Surrogate-model predictions

Crystal  Functional  Remark  Interfacial work of separation [J/m^2]
ScPd3(111)/monoclinic MoO2(010) interface  ML-r²SCAN+rVV10  -  2.2
Pt3Ge2(100)/Ag(100) interface  ML-r²SCAN+rVV10  -  2.4
P-3m1 Ni2In3(01-11) on I4/mmm Pt2Si(101)  ML-r²SCAN+rVV10  -  2.2
P4132 Ta3Al2C(100) on Fm-3m Rb2PbCl6(100)  ML-r²SCAN+rVV10  this method failed a lab check: work of separation  1.6
TiAl(101)/OsB2(210)  ML-r²SCAN+rVV10  this method has passed no lab check, and failed one on pairs that react  4
TaSi2(10-10)/NiTe2(0001) interface  ML-r²SCAN+rVV10  -  1.7
Pm-3m FeRh(111) on P63/mmc Hf(0001)  ML-r²SCAN+rVV10  -  4.1
WC(11-20)/HfIr3(111) interface  ML-r²SCAN+rVV10  -  5.8
P4/mbm Nb3B2(100) on P63/mmc Os(10-10)  ML-r²SCAN+rVV10  -  5.7
TiAl3(001)/tetragonal ZrO2(100) interface  ML-r²SCAN+rVV10  this method failed a lab check: work of separation  1.7
Pm-3m NbIr3(110) on F-43m BP(110)  ML-r²SCAN+rVV10  this method failed a lab check: work of separation  3.9
ZrB2(10-11)/PaIr3(100) interface  ML-r²SCAN+rVV10  -  4.9
RuAl(100)/MnO2(110) interface  ML-r²SCAN+rVV10  this method failed a lab check: work of separation  3.4
SrZnF4(101)/Li2ZrF6(10-10) interface  ML-r²SCAN+rVV10  -  0.8
CoGe2(111)/TiN(100) interface  ML-r²SCAN+rVV10  -  1.2
NdAlO3(10-14)/cubic CdSe(110) interface  ML-r²SCAN+rVV10  -  0.7
MnPt(101)/GdScO3(110) interface  ML-r²SCAN+rVV10  this method failed a lab check: work of separation  1.5
Ta(110)/TaSi2(11−21)  ML-r²SCAN+rVV10  this method has passed no lab check, and failed one on pairs that react  4.5
Ag(110)/Ta4N5(100) interface  ML-r²SCAN+rVV10  -  1.7
P6/mmm TaB2(0001) on Pm-3m ScPt(110)  ML-r²SCAN+rVV10  -  3.9
BaSrTi2O6(110) [perovskite (100)]/BaSnO3(100) interface  ML-r²SCAN+rVV10  -  2.9
Au(001)/Si-terminated Ti3SiC2(0001)  ML-r²SCAN+rVV10  this method has passed no lab check, and failed one on pairs that react  2.7
FePt(101)/ScB2(11-20) interface  ML-r²SCAN+rVV10  -  3.7
Zr2Ni(101)/KLaO2(10-14) interface  ML-r²SCAN+rVV10  this method failed a lab check: work of separation  1.2
MoP(10-10)/BiFeO3(11-20) interface  ML-r²SCAN+rVV10  this method failed a lab check: work of separation  1.5
Pm-3m MgAu(100) on Fm-3m NaCl(100)  ML-r²SCAN+rVV10  this method failed a lab check: work of separation  0.3
YPd3(100)/ZnF2(100) interface  ML-r²SCAN+rVV10  this method failed a lab check: work of separation  1.7
P63/mmc Ti2AlN(0001) on Pm-3m Rb3AuO(110)  ML-r²SCAN+rVV10  this method failed a lab check: work of separation  1.1
P4/mmm Sr2Nb5O9(001) on Cmcm CrB(010)  ML-r²SCAN+rVV10  -  4.1
Ba(110) on OsB2(210) (ruthenium diboride structure)  ML-r²SCAN+rVV10  this method has passed no lab check, and failed one on pairs that react  2.1
Au(100)/CsCl(110) interface  ML-r²SCAN+rVV10  this method failed a lab check: work of separation  0.5
SrN6(011)/SrZn2As2(10-11) interface  ML-r²SCAN+rVV10  -  0.3